Estimated by a model fitted to DFT

| formula | functional | remark | result |
|---|---|---|---|
| BaNb4O6(001) on an YMg(100) substrate | ML-estimated r²SCAN+rVV10 | - | work of separation per unit area 2.4 J m-2 |
| Cu(100) on a CuGaSe2(103) substrate | ML-estimated r²SCAN+rVV10 | this method failed a lab check: work of separation | work of separation per unit area 1.7 J m-2 |
| K(110)–TaB(101) interface | ML-estimated r²SCAN+rVV10 | this method has passed no lab check, and failed one on pairs that react | interface separation energy 1 J m-2 |
| P6/mmm ZrB2(0001) on Pnma IrSi(101) | ML-estimated r²SCAN+rVV10 | - | work of separation per unit area 4.9 J m-2 |
| Sr(111)–VB(111) interface | ML-estimated r²SCAN+rVV10 | this method has passed no lab check, and failed one on pairs that react | interface separation energy 2.1 J m-2 |
| Re(0001) on K-ended KMgF3(001) (cubic perovskite structure) | ML-estimated r²SCAN+rVV10 | this method failed a lab check: a work of adhesion's change between two substrates | interface separation energy 0.3 J m-2 |
| P42/mnm TaO2(100) on I-42d SiO2(100) | ML-estimated r²SCAN+rVV10 | this method failed a lab check: work of separation | work of separation per unit area 2.8 J m-2 |
| Ta2C(10-10) on a RuO2(110) substrate | ML-estimated r²SCAN+rVV10 | - | work of separation per unit area 5.9 J m-2 |
| Ir(100) on a Pd(111) substrate | ML-estimated r²SCAN+rVV10 | - | work of separation per unit area 4.7 J m-2 |
| Pm-3m Sc3InN(100) on I4/m Nb4N5(001) | ML-estimated r²SCAN+rVV10 | - | work of separation per unit area 4.1 J m-2 |
| Fm-3m Pt(110) on C2/m Sr2Ru3O10(100) | ML-estimated r²SCAN+rVV10 | - | work of separation per unit area 1.9 J m-2 |
| Pm-3m MgPd(110) on Pm-3m CsBr(110) | ML-estimated r²SCAN+rVV10 | this method failed a lab check: work of separation | work of separation per unit area 0.5 J m-2 |
| TiH2(101) on a Nb3B4(001) substrate | ML-estimated r²SCAN+rVV10 | - | work of separation per unit area 3.2 J m-2 |
| Mo(111) on a ScN(100) substrate | ML-estimated r²SCAN+rVV10 | this method failed a lab check: work of separation | work of separation per unit area 2.2 J m-2 |
| Cu3Au(110) on a Sr2GeSe4(010) substrate | ML-estimated r²SCAN+rVV10 | this method failed a lab check: work of separation | work of separation per unit area 1 J m-2 |
| P6/mmm SrPd5(10-10) on P63/mmc Zn(0001) | ML-estimated r²SCAN+rVV10 | - | work of separation per unit area 3.1 J m-2 |
| VNi3(112) on a Gd3NbO7(111) substrate | ML-estimated r²SCAN+rVV10 | this method failed a lab check: work of separation | work of separation per unit area 2.2 J m-2 |
| CaS(100) on an InP(100) substrate | ML-estimated r²SCAN+rVV10 | - | work of separation per unit area 0.9 J m-2 |
| Ta2GaC(0001) on a K2PtS2(011) substrate | ML-estimated r²SCAN+rVV10 | this method failed a lab check: work of separation | work of separation per unit area 1.3 J m-2 |
| HgPo(110) on a BiAlO3(11-20) substrate | ML-estimated r²SCAN+rVV10 | this method failed a lab check: work of separation | work of separation per unit area 0.7 J m-2 |
| ScB12(110) on a HfB2(10-11) substrate | ML-estimated r²SCAN+rVV10 | - | work of separation per unit area 3.9 J m-2 |
| NbAs2(20-1) on an YB4(001) substrate | ML-estimated r²SCAN+rVV10 | - | work of separation per unit area 2.4 J m-2 |
| ScPO4(110) on a SiSe2(100) substrate | ML-estimated r²SCAN+rVV10 | - | work of separation per unit area 0.2 J m-2 |
| CoAl(110) on Ta-ended TaN(10−12) (tungsten carbide structure) | ML-estimated r²SCAN+rVV10 | this method has passed no lab check, and failed one on pairs that react | interface separation energy 3.7 J m-2 |